Estimated by a model fitted to DFT

Calculations on substitutional Nb on the Hf site neighboring substitutional Mg on the Hf site in ferroelectric orthorhombic hafnium oxide with estimated hybrid DFT (HSE06) (remark: shallow levels aren't counted) yield an E(3-/4-) - E_VBM of 5.88 eV.
Calculations on Ni in an interstitial position neighboring Fe in an interstitial position in α-alumina with surrogate hybrid DFT (HSE06) (remark: shallow levels aren't counted) yield an E(0/-) - E_VBM of 7.68 eV.